A neutral Ti vacancy in Ti6Co4Si5Sn3 [P1] (Ti-rich) was studied in ML-r²SCAN, where its ΔM_net equals 0.05 μ_B. Within ML-r²SCAN, Pd2Te3 [#148] is found to have a r.m.s. Fermi speed of 4.80 ×10⁵ m/s. Within ML-r²SCAN shifted to the HSE06 gap, HgZnGe3O8 [#2] is found to have a threshold energy for direct absorption of 10 per micrometer of 4.93 eV. Within ML-r²SCAN, SbAg2O6 [#8] is found to have an interband imaginary permittivity ε″ at 1 eV of 7.1. Ca6PdGe2 [P-62m] was studied in ML-r²SCAN, where its C11 equals 65 GPa. Within ML-r²SCAN, S3Si7 [#229] is found to have an estimated dE_g/d ln V of 1.51 eV. TiCuRh2Au2 [Pca21] was studied in ML-r²SCAN, where its C11 equals 272 GPa. Within ML-r²SCAN, Ca2PdAuRu4 [Amm2] is found to have an interband imaginary permittivity ε″ at 0.5 eV of 60. Within ML-r²SCAN+rVV10, Cr3MoSe8 [Pm] is found to have a r.m.s. Fermi speed of 2.21 ×10⁵ m/s. Within ML-r²SCAN+rVV10, NbSe2(0001)/Mo(100), lattice match 2 is found to have a work function of NbSe2 minus that of Mo of 1.75 eV. ZnIr2Si2 [#155] was studied in ML-r²SCAN, where its transverse speed of sound equals 2.45 km/s. Within ML-r²SCAN, sodium lanthanum sulfide (NaLaS2) [#166] is found to have a phonon free energy F_ph(200 K) of 6.6 meV atom⁻¹.